Machine-learning estimates, not calculations

At the ML-predicted r2SCAN+rVV10 level, a Pb(001)/Ta$_2$B(101) (CuAl2 type) stack (remark: this method has passed no lab check, and failed one on pairs that react) shows a work of separation of 2.2 J/m².

At the ML-predicted r2SCAN+rVV10 level, ThSe(100) on a PdP$_2$O$_6$(010) substrate (remark: this method failed a lab check: work of separation) shows a work of separation of 1.6 J/m².

At the ML-predicted r2SCAN+rVV10 level, CrO$_2$(110) on a Ba$_2$CaWO$_6$(001) substrate (remark: this method failed a lab check: work of separation) shows a work of separation of 1.8 J/m².

According to ML-predicted r2SCAN+rVV10, Pm-3m NiAl(110) on Pnnm FeP2(101) (remark: this method failed a lab check: work of separation) has a work of separation of 3.1 J/m².

According to ML-predicted r2SCAN+rVV10, WC(10-10) on a LaOF(101) substrate (remark: this method failed a lab check: work of separation) has a work of separation of 1.2 J/m².

According to ML-predicted r2SCAN+rVV10, Pt(100) on a BaTe(100) substrate (remark: this method failed a lab check: work of separation) has a work of separation of 1.8 J/m².

According to ML-predicted r2SCAN+rVV10, Ta(100) on a Nb$_4$N$_5$(001) substrate has a work of separation of 3.7 J/m².

At the ML-predicted r2SCAN+rVV10 level, Ti$_6$O(10-10) on a CaCrO$_4$(110) substrate (remark: this method failed a lab check: work of separation) shows a work of separation of 3.3 J/m².

According to ML-predicted r2SCAN+rVV10, Fm-3m Cu(111) on I-42d CuGaSe2(110) (remark: this method failed a lab check: work of separation) has a work of separation of 1.5 J/m².

According to ML-predicted r2SCAN+rVV10, Cu3Au(111) on ZnO(10−10) (wurtzite structure) (remark: this method failed a lab check: a work of adhesion's change between two substrates) has a work of separation of 1.5 J/m².

At the ML-predicted r2SCAN+rVV10 level, Pm-3m FeNi3(110) on P63/mmc PdTe(10-10) shows a work of separation of 2.5 J/m².

According to ML-predicted r2SCAN+rVV10, Pd$_7$Se$_2$(001) on a Hf$_2$Ge(101) substrate has a work of separation of 3.8 J/m².

According to ML-predicted r2SCAN+rVV10, Ta$_2$C(0001) on a HfC(100) substrate has a work of separation of 3.6 J/m².

According to ML-predicted r2SCAN+rVV10, Pm-3m ZrRu(100) on P42/mnm FeF2(110) (remark: this method failed a lab check: work of separation) has a work of separation of 3 J/m².

According to ML-predicted r2SCAN+rVV10, tetragonal YSi$_2$(001) on a MgCu$_2$(110) substrate has a work of separation of 2.7 J/m².

According to ML-predicted r2SCAN+rVV10, R-3m Bi(01-15) on R-3 CaSnF6(11-20) (remark: this method failed a lab check: work of separation) has a work of separation of 0.3 J/m².

According to ML-predicted r2SCAN+rVV10, Pm-3m Cu3Au(111) on Pm-3m LaZn(110) has a work of separation of 2.5 J/m².

At the ML-predicted r2SCAN+rVV10 level, Mo$_3$B$_2$(100) on a Hf(0001) substrate shows a work of separation of 4.9 J/m².

According to ML-predicted r2SCAN+rVV10, Co$_2$Al$_9$(001) on a Ba$_2$PdF$_6$(100) substrate (remark: this method failed a lab check: work of separation) has a work of separation of 1.4 J/m².

At the ML-predicted r2SCAN+rVV10 level, Ba$_2$ZnN$_2$(001) on a cubic CdSe(100) substrate shows a work of separation of 1.2 J/m².

At the ML-predicted r2SCAN+rVV10 level, an Os(0001)/Zr-terminated ZrB$_2$(0001) (aluminium diboride type) stack (remark: this method has passed no lab check, and failed one on pairs that react) shows a work of separation of 5.6 J/m².

At the ML-predicted r2SCAN+rVV10 level, Nb$_3$Se$_4$(10-10) on a Nb$_2$B$_3$(010) substrate shows a work of separation of 2.3 J/m².

According to ML-predicted r2SCAN+rVV10, ZnSe(100) on a LiAlSi(110) substrate has a work of separation of 0.9 J/m².

At the ML-predicted r2SCAN+rVV10 level, CoAl$_2$O$_4$(100) on a tetragonal ZrO$_2$(001) substrate shows a work of separation of 2.3 J/m².

According to ML-predicted r2SCAN+rVV10, CoPt(001) on a HfIr$_3$(111) substrate has a work of separation of 4.8 J/m².

At the ML-predicted r2SCAN+rVV10 level, ZrSi$_2$(001) on a V$_6$Si$_5$(110) substrate shows a work of separation of 3 J/m².

According to ML-predicted r2SCAN+rVV10, HfW$_2$(100) on a Cr$_5$B$_3$(101) substrate has a work of separation of 6 J/m².

At the ML-predicted r2SCAN+rVV10 level, I41/a SrWO4(001) on F-43m ZnS(100) shows a work of separation of 0.9 J/m².

At the ML-predicted r2SCAN+rVV10 level, P3121 BaZnO2(10-10) on I41/amd YPO4(110) shows a work of separation of 1.1 J/m².

At the ML-predicted r2SCAN+rVV10 level, P-31c Ti6O(0001) on P-3m1 ZrTe2(0001) shows a work of separation of 2 J/m².

At the ML-predicted r2SCAN+rVV10 level, Rh(110) on a rhombohedral MoS$_2$(0001) substrate (remark: this method failed a lab check: work of separation) shows a work of separation of 1.9 J/m².

At the ML-predicted r2SCAN+rVV10 level, NdOBr(001) on a NaHoS$_2$(10-14) substrate shows a work of separation of 0.4 J/m².